Estimated by a model fitted to DFT

At the estimated HSE06 level, the Lu_Al-H_i pair in wurtzite AlN (P63mc) shows an association energy for Lu_Al(0) + H_i(-1) → Lu_Al–H_i(-1) of 0.5 eV.
According to ML-HSE06, a vacancy left by a missing O atom immediately neighbouring substitutional As on the Sn site in rutile SnO2 (P42/mnm) has a charge-conserving binding energy for As_Sn(+1) + v_O(+2) → As_Sn–v_O(+3) of -0.38 eV.
According to ML-HSE06, Sb at a B site beside P in place of one B atom in cubic BAs (F-43m) has a binding energy of the neutral pair of 0.27 eV.
At the ML-estimated HSE06 level, a nearest-neighbor pair of interstitial N and N replacing an O atom in monoclinic HfO2 shows a pair binding energy (N_O(+4) + N_i(+2) → N_O–N_i(+6)) of -0.49 eV.
At the ML-HSE06 level, a complex of Fe at a Zn site and a Li atom occupying a Zn site in wurtzite ZnO shows a binding energy (positive if they attract) (Fe_Zn(0) + Li_Zn(-1) → Fe_Zn–Li_Zn(-1)) of 0.04 eV.
According to ML-predicted HSE06, the S_C substitutional defect paired with substitutional Te on the Si site at nearest-neighbour distance in 4H-SiC has a charge-conserving binding energy for S_C(+2) + Te_Si(+2) → S_C–Te_Si(+4) of -2.41 eV.
At the ML-estimated HSE06 level, B on Mg's site next to interstitial N in MgO (Fm-3m) shows a binding energy with the Fermi level at the conduction band's bottom of 2.38 eV.
According to ML-estimated HSE06, Cd on Zn's site next to Li on Zn's site in crystalline InGaZnO4, with Ga and Zn ordered in rows has a pair binding energy (Cd_Zn(0) + Li_Zn(-1) → Cd_Zn–Li_Zn(-1)) of 0.06 eV.
At the ML-predicted HSE06 level, Au on the Ge site next to Bi on the Ge site in SiGe, ordered as zinc blende (the real alloy is random) shows a charge-conserving binding energy for Au_Ge(-1) + Bi_Ge(+1) → Au_Ge–Bi_Ge(0) of 0.43 eV.
According to surrogate HSE06, a nearest-neighbor pair of a Ru_Ge substitution and substitutional K on the Ge sublattice in diamond-cubic Ge (Fd-3m) has a pair binding energy for a Fermi level at mid-gap of 1.78 eV.
At the surrogate HSE06 level, the F_i-Ga_i pair in wurtzite GaN shows a binding energy (Fermi level at the valence band's top) of 0.8 eV.
According to ML-estimated HSE06, interstitial Ga adjacent to a single Sc atom replacing Ga in β-Ga2O3 (C2/m) has a binding energy (positive if they attract) (Sc_Ga(0) + Ga_i(+3) → Sc_Ga–Ga_i(+3)) of 0.37 eV.